Source of all values: a machine-learned model estimating the named method's output, not calculations or measurements. Some random noise has been added.

The ML-predicted HSE06 data give the total association energy (energy released when the vacancy and all dopants come together, all species neutral) for a monovacancy with two Se and two N substituted in its first shell in Ge (germanium) as about 8.1 eV.
For a system consisting of a pair made of an Al-on-Ca substitution and a Li interstitial defect (Al_Ca–Li_i) in cubic CaF2 (Fm-3m), the ML-predicted HSE06 pairing energy for neutral pair from neutral constituents (energy released on pairing) is 1.6 eV.
We consider In on a host lattice site at the boundary between SiGe(001) and a film of Mo2C (ζ-Fe2N type) (remark: an idealized interface), for which the ML-predicted r2SCAN solute segregation energy (energy with the dopant at its preferred interface site less that with it in the semiconductor) is about -1.1 eV.
With exchange and correlation described by ML-predicted r²SCAN+rVV10, the relaxed interfacial work of separation for a film of Ag(111) on Ti-terminated 211 MAX-structured Ti2AlC(0001) with a sheet density of 3.1e14 B atoms per cm² at the interface (remark: this method has passed no lab check, and failed one on pairs that react) is 3.2 J/m².
Using ML-predicted HSE06, we find that the binding energy (positive if they attract) (between neutral defects) for V_N–Ca_B in BN (F-43m) is about 7.8 eV.
For the Co interstitial at the Si(001) face beneath a layer of HfGe (remark: an idealized interface), we find the ML-predicted r2SCAN solute segregation energy (energy with the dopant at its preferred interface site less that with it in the semiconductor) to be about -2.13 eV.
We report the ML-predicted HSE06 binding energy of the complex for neutral pair from neutral constituents (> 0 is attractive) for a Sb atom occupying an As lattice site adjacent to a Fe interstitial defect (Sb_As–Feᵢ) in zinc-blende gallium arsenide (F4̄3m, #216) as 0.3 eV.
At the ML-predicted HSE06 level, the binding energy (positive if they attract) (between neutral defects) for a pair made of a Fe dopant on an Al site and a C dopant on an O site (Fe<sub>Al</sub>–C<sub>O</sub>) in alpha-Al<sub>2</sub>O<sub>3</sub> is 1.9 eV.
Within ML-predicted r2SCAN, the segregation energy per dopant atom for AuZn on Si(110) with In substituting for Si at the interface (remark: an idealized interface) comes to -1.7 eV.
According to ML-predicted HSE06, the E_bind (neutral pair from neutral constituents, positive = bound) for the Co–Se complex (Co_i–Se_Sb) in GaSb-I equals about 0.34 eV.
The ML-predicted HSE06 result for the sequential binding energy (energy with which the preformed neutral cluster holds one further neutral interstitial) of the Cr_i defect added to a dopant-vacancy complex of composition CV in diamond cubic Si (Fd-3m) is 3.85 eV.
